Surrogate-model predictions for materials that may not exist.

| Formula | Space group | System | Method | Remark | Result |
|---|---|---|---|---|---|
| amorphous Si18Ga10Se59S13 | - | - | an ML model of a learned potential | - | density 3.38 g cm⁻³ |
| rhombohedral Rb$_3$TlRe$_4$Te$_{10}$ | R3, No. 146 | - | ML-r2SCAN+rVV10 | - | bulk modulus B 19.4 GPa |
| trigonal TiO$_2$ | P$\bar{3}$m1, No. 164 | $\mathrm{Al_{Ti}}$ | ML-r2SCAN+rVV10 with HSE06 band edges | further charges may be stable | (0/-) defect level above the top of the valence band 0.95 eV |
| NaAl2BC2 | P63/mmc | at 300 K | ML-r²SCAN | - | κ$_L$ (isotopically pure) 37 W/(m·K) |
| amorphous Zr74Ti21Ta5 oxide | - | - | ML-r2SCAN+rVV10 | a learned potential made the glass | energy of formation -3.56 eV/atom |
| tetragonal Nb$_2$Zn$_5$Al | P4/mmm, No. 123 | - | ML-r²SCAN | - | estimated band gap 0.00 eV |
| Mg3V2O8 | P321 | - | ML-HSE06 | - | E$_{form}$ -2.67 eV/atom |
| monoclinic Bi$_2$V$_2$O$_7$ | C2/c, No. 15 | - | ML-r2SCAN+U | - | bulk modulus B 74 GPa |